Machine-learning estimates, not calculations

compound  symmetry  system  method  remark  +4/+3 ionization level above the VBM [eV]
bixbyite In2O3  Ia-3  In-on-O substitution immediately neighbouring substitutional Li on the In site  surrogate HSE06  shallow levels aren't counted  1.05